Estimated by a model fitted to DFT

At the surrogate r2SCAN+rVV10 level, IrSi(010) (Pnma) on a HfSe2(0001) (P-3m1) substrate (remark: this method failed a lab check: work of separation) shows an interfacial work of separation of 0.78 J/m^2.
According to surrogate r2SCAN+rVV10, Fm-3m Co2MnSi(110) on R-3m RbSmO2(10-14) (remark: this method failed a lab check: work of separation) has an interfacial work of separation of 1.03 J/m^2.
At the surrogate r2SCAN+rVV10 level, Tl(0001) on a NiGe(210) (MnP structure) substrate (remark: this method has passed no lab check, and failed one on pairs that react) shows an interfacial work of separation of 1.35 J/m^2.
At the surrogate r2SCAN+rVV10 level, Ag(110) (Fm-3m) on a Pt3Ge2(100) (Pnma) substrate shows an interfacial work of separation of 2.28 J/m^2.
At the surrogate r2SCAN+rVV10 level, ZrSi(010) (Cmcm) on a RuAl(100) (Pm-3m) substrate shows an interfacial work of separation of 5.25 J/m^2.
According to surrogate r2SCAN+rVV10, Nb21S8(110) (I4/m) on a ZrRu(110) (Pm-3m) substrate has an interfacial work of separation of 3.72 J/m^2.
According to surrogate r2SCAN+rVV10, CuAl2(211) (I4/mcm) on a CoSb3(110) (Im-3) substrate (remark: this method failed a lab check: work of separation) has an interfacial work of separation of 2.01 J/m^2.
At the surrogate r2SCAN+rVV10 level, Co2FeAl(100) (Fm-3m) on an Ag2ZnSnS4(110) (I-42m) substrate (remark: this method failed a lab check: work of separation) shows an interfacial work of separation of 2.6 J/m^2.
According to surrogate r2SCAN+rVV10, Na3As(10-10) (P63/mmc) on a TcP3(100) (Pnma) substrate has an interfacial work of separation of 0.71 J/m^2.
At the surrogate r2SCAN+rVV10 level, NdB6(111) (Pm-3m) on a LiI(100) (Fm-3m) substrate (remark: this method failed a lab check: work of separation) shows an interfacial work of separation of 0.37 J/m^2.
According to surrogate r2SCAN+rVV10, P63/mmc NiAs(10-11) on I-42d MgGeP2(100) (remark: this method failed a lab check: work of separation) has an interfacial work of separation of 1.54 J/m^2.
At the surrogate r2SCAN+rVV10 level, Ni5Ge3(100) (C2) on a Ti2N(110) (P42/mnm) substrate shows an interfacial work of separation of 4.96 J/m^2.
According to surrogate r2SCAN+rVV10, CuMnAs(100) (P4/nmm) on a KF(100) (Fm-3m) substrate (remark: this method failed a lab check: work of separation) has an interfacial work of separation of 0.51 J/m^2.
According to surrogate r2SCAN+rVV10, TiO(001) (C2/m) on an Os(0001) (P63/mmc) substrate has an interfacial work of separation of 3.53 J/m^2.
According to surrogate r2SCAN+rVV10, P63/mmc Er(0001) on Pm-3m Ti3AlC(111) has an interfacial work of separation of 3.74 J/m^2.
At the surrogate r2SCAN+rVV10 level, Nb(100) (Im-3m) on a C(0001) (P63/mmc) substrate shows an interfacial work of separation of 1.4 J/m^2.
According to surrogate r2SCAN+rVV10, P42/mnm Ti2N(110) on Cmcm Zr3AlN(001) has an interfacial work of separation of 3.53 J/m^2.
At the surrogate r2SCAN+rVV10 level, WSi2(001) (I4/mmm) on a CuPN2(101) (I-42d) substrate (remark: this method failed a lab check: work of separation) shows an interfacial work of separation of 2.9 J/m^2.
At the surrogate r2SCAN+rVV10 level, CoSi(110) (P213) on a Ta4AlC3(0001) (P63/mmc) substrate shows an interfacial work of separation of 4.05 J/m^2.
At the surrogate r2SCAN+rVV10 level, ScF3(100) (Pm-3m) on a KF(100) (Fm-3m) substrate shows an interfacial work of separation of 0.54 J/m^2.
According to surrogate r2SCAN+rVV10, W(111) (Im-3m) on a Hf5Si3(0001) (P63/mcm) substrate has an interfacial work of separation of 5.72 J/m^2.
According to surrogate r2SCAN+rVV10, P63/mmc MgMoN2(0001) on C2/m ZnV2O6(10-1) has an interfacial work of separation of 2.36 J/m^2.
According to surrogate r2SCAN+rVV10, MoP(10-10) (P-6m2) on a TiN(100) (Fm-3m) substrate has an interfacial work of separation of 1.64 J/m^2.
According to surrogate r2SCAN+rVV10, TmAu(110) (Pm-3m) on a SrCl2(110) (Fm-3m) substrate (remark: this method failed a lab check: work of separation) has an interfacial work of separation of 0.97 J/m^2.
According to surrogate r2SCAN+rVV10, Cu2O(110) (Pn-3m) on a CsAu(110) (Pm-3m) substrate has an interfacial work of separation of 1.52 J/m^2.
According to surrogate r2SCAN+rVV10, Fm-3m Ag(111) on P63/m LaBr3(10-10) (remark: this method failed a lab check: work of separation) has an interfacial work of separation of 0.42 J/m^2.
At the surrogate r2SCAN+rVV10 level, V2C(010) (Pbcn) on a BN(111)B (F-43m) substrate (remark: this method failed a lab check: work of separation) shows an interfacial work of separation of 4.48 J/m^2.
At the surrogate r2SCAN+rVV10 level, Rh(110) (Fm-3m) on a Nb3Pt(110) (Pm-3n) substrate shows an interfacial work of separation of 6.52 J/m^2.
At the surrogate r2SCAN+rVV10 level, CuAu(101) on CeO2(110) (fluorite structure) (remark: this method failed a lab check: a work of adhesion's change between two substrates) shows an interfacial work of separation of 1 J/m^2.
At the surrogate r2SCAN+rVV10 level, PtCoO2(0001) (R-3m) on a NbAs2(10-1) (C2/m) substrate shows an interfacial work of separation of 3.99 J/m^2.
At the surrogate r2SCAN+rVV10 level, TiRe(100) (Pm-3m) on a Ta(110) (Im-3m) substrate shows an interfacial work of separation of 5.76 J/m^2.
At the surrogate r2SCAN+rVV10 level, Fm-3m Li2O(111) on Pnma LaFeO3(110) shows an interfacial work of separation of 0.92 J/m^2.